Formula & Symmetry & Case & Functional & Remark & Result \\
\hline
crystalline Hf3YN4/amorphous Al2O3 interface, with 7 interfacial O atoms per nm² & - & - & ML-r²SCAN & a learned potential made the glass & unrelaxed W_sep 4.40 J/m2 \\
half-Heusler LiZnN(100) with a cubic RuAl(100) overlayer & - & - & ML-r²SCAN+rVV10 with HSE06 band edges & this method failed a lab check & electron injection barrier 0.62 eV \\
Al2CaDy2MoN6 & #62 & (021) slab & ML-r²SCAN & - & E_vac − EF 3.01 eV \\
GaSb/AlP interface, (001) orientation, at the in-plane lattice constant of In0.25Al0.75As & - & - & ML-HSE06+SOC & this method failed a lab check & valence band step from AlP to GaSb 1.71 eV \\
a-Si0.71Mg0.21La0.08O1.209N0.361 & - & - & ML-r²SCAN & a learned potential made the glass & ΔE_form -2.51 eV/atom \\
Ge2N2S & #194 & - & ML-r²SCANh & - & ε(0) 8.9 \\
Ba3O2Rb & #11 & (11-3) slab & ML-r²SCAN & - & ΔE_ads(CH3) at the r²SCAN level 0.19 eV \\
BBi3O9Te & #173 & tin-on-bismuth substitution (Sn_Bi), under the most favorable growth conditions for the defect & ML-r²SCAN with HSE06 band edges & further charges may be stable & E_form (EF at midgap) 1.78 eV \\
Ni3Co/amorphous ZrO2 interface & - & - & ML-r²SCAN & a learned potential made the glass; this method failed a lab check & EWF 4.38 eV \\
film of NbAu2 on Si(110) & - & - & ML-r²SCAN & - & interface energy 0.87 J/m2 \\
SSeSi & #2 & (001) slab & ML-r²SCAN & - & surface energy per unit area 0.03 J/m2 \\
AgHf & #221 & - & ML-r²SCAN+rVV10 & - & bulk modulus B 130 GPa \\
AlCo4FeMgMn & #10 & - & ML-r²SCAN & - & plasma frequency ωp 3.16 eV \\
ZrSnO4 & I41/a & neutral O vacancy, O-rich & ML-r²SCAN & - & E_form 3.85 eV \\
rock-salt TmN(100)/hexagonal CaIn2P2(10-10) stack & - & - & ML-r²SCAN+rVV10 with HSE06 band edges & 4f levels left out & valence band step from CaIn2P2 to TmN -1.37 eV \\
CCu2La4 & #139 & - & ML-r²SCAN & - & plasma frequency ωp 2.90 eV \\
Ga4La2Zn & #115 & - & ML-r²SCAN+rVV10 & - & formation energy -0.68 eV/atom \\
Bi2CdO6Pb & #146 & chromium-on-bismuth substitution (Cr_Bi) & an ML model of the study of a defect (r²SCAN, against HSE06's band edges) & further charges may be stable & defect formation energy for a midgap Fermi level, minimized over the allowed atomic chemical potentials 1.63 eV \\
N5ScSi3 & #33 & (110) slab, from the bulk band edges & ML-r²SCAN & - & IP 5.87 eV \\
CdMgSe2 & #8 & antimony-on-selenium substitution (Sb_Se) & ML-r²SCAN+rVV10 with HSE06 band edges & further charges may be stable & ε(0/-1) − Ev 1.32 eV \\
Al11CuTi4 & #139 & (111) slab & ML-r²SCAN & - & E_vac − EF 4.39 eV \\
YMg2GeN & P4/mmm & (001) surface & ML-r²SCAN & - & surface energy per unit area 1.26 J/m2 \\
CdSe0.4375S0.5625/GaSb0.875As0.125 interface, (001) orientation, at the in-plane lattice constant of AlSb & - & - & ML-HSE06+SOC & this method failed a lab check & valence band step from GaAs0.125Sb0.875 to CdS0.5625Se0.4375 -1.55 eV \\
As6CaCs2Tc & #194 & - & ML-r²SCAN+rVV10 & - & hole mass 1.36 m₀ \\
Sc2Ge4Te3Se7 & Cc & - & ML-r²SCAN+rVV10 & - & Tr(κL)/3 of the isotopically pure material at 300 K (BTE, r2SCAN functional) 1.00 W/mK \\
N2NaP & #122 & (101) slab & ML-r²SCAN+rVV10 & - & IP 3.98 eV \\
AlAs2In & #122 & chromium-on-aluminum substitution (Cr_Al) & ML-r²SCAN+rVV10 with HSE06 band edges & further charges may be stable & ε(0/-1) − Ev 1.00 eV \\
Ge0.40625Si0.59375/Si0.84375Ge0.125Sn0.03125 interface, (110) orientation, at the in-plane lattice constant of Ge & - & - & ML-HSE06+SOC & this method failed a lab check & conduction band step from Si0.59375Ge0.40625 to Si0.84375Ge0.125Sn0.03125 -0.13 eV \\
I2RbRhS5Se2 & #5 & - & ML-r²SCAN+rVV10 & - & formation energy -0.34 eV/atom \\
Ba3O4Sr & #166 & vacant barium site (Va_Ba) & ML-HSE06 & further charges may be stable & ε(0/-1) − Ev 0.47 eV \\
amorphous Si42Al34B24 oxynitride with 32% N & - & - & ML-r²SCAN+rVV10 & a learned potential made the glass & density (d) 2.62 g/cm3 \\
Nb2WMoO11 & P21/m & - & ML-r²SCAN+rVV10 & - & hole mass 3.4 m₀ \\